Rough figures, taken from calculations and perturbed at random.

At the approximate r2SCAN+rVV10 level, the work of separation for Cd(0001) bonded to Al-terminated Ti2AlN(0001) (211 MAX structure) is 1.2 J/m².
This section concerns the Hf-O pair (Hf_Si–O_i) in alpha-quartz silica (P3_221, No. 154), whose binding energy (positive if they attract) (between neutral defects) in approximate HSE is about 0.21 eV.
The solute-vacancy binding energy (positive if they attract) for vacancy-assisted diffusion of substitutional Ru on Al sites in aluminum, according to approximate r²SCAN, is 0.00 eV.
Property: lowest energy found relative to the nearest pair (charge -3, 4.36 Å apart); system: the C-In pair (C_O–In_Hf) in baddeleyite-type hafnia; approximate r²SCAN value: -0.02 eV.
